formula, symmetry, theory, imaginary part of the interband dielectric function at 2 eV
CoCuNi2Si4, R-3m, ML-r2SCAN, 16
Ni4PdAg12, Im-3, ML-r2SCAN, 14
As2BaCu2, I4/mmm, ML-r2SCAN, 8
As4Ca2MnPd3, P-4m2, ML-r2SCAN, 10
AgAu2La, Pnma, ML-r2SCAN, 15
Ga7In2, P-31m, ML-r2SCAN, 27
HfSnZr6, P-6m2, ML-r2SCAN, 23
Li8RbSc6Sr6Te4, R3, ML-r2SCAN+rVV10, 8
As2SbSe2, R-3m, ML-r2SCAN, 14
Fe3Ga9MoV9Zr6, P42/mmc, ML-r2SCAN, 25
Zr2Ru5AlB2, P3m1, ML-r2SCAN, 18
BaIr2Ga5, Immm, ML-r2SCAN, 16
Ca2CuGe, I4/mcm, ML-r2SCAN, 15
IrY2Zn5, Cmcm, ML-r2SCAN, 15
Li2Ni2Zn3, R-3m, ML-r2SCAN, 12
AsNSc3, Pnma, ML-r2SCAN, 7
Ni2RuSc2, I4/mmm, ML-r2SCAN, 16
Au4Y5Zn, P4/mmm, ML-r2SCAN, 7
Ca2Pd4GaY3, P-4m2, ML-r2SCAN, 10
Al7In11Sr6, Pm-3m, ML-r2SCAN, 26
BaIn15Sn4, P4/mmm, ML-r2SCAN, 21
AlCo2Fe4Ge, P-4m2, ML-r2SCAN, 25
AuN4Ti2, Fd-3m, ML-r2SCAN, 11
Y2Ga2SnSi, Amm2, ML-r2SCAN, 25
PPd5Y6, Cmmm, ML-r2SCAN, 10
CsPb2, Fd-3m, ML-r2SCAN+rVV10, 7
Ca2Ce3N6Pu, Cmc21, ML-r2SCAN, 3.4
BaP2Pt3Zn2, P-3m1, ML-r2SCAN, 11
CaIr2Pd4, I4/mmm, ML-r2SCAN, 19
CrRhZr2, P4/mmm, ML-r2SCAN, 23
GdCoAl2, Cmcm, ML-r2SCAN, 19
ScIn4B4, P42/n, ML-r2SCAN, 23